Neural-network predictions for possibly hypothetical materials (not calculations)

Formula  Method  Remark  Ec − EF at the interface [eV]
LaH2(110) (Fm-3m)/BN(0001) (P63/mmc) interface  ML-r2SCAN+rVV10 with HSE06 band edges  this method failed a lab check  0.57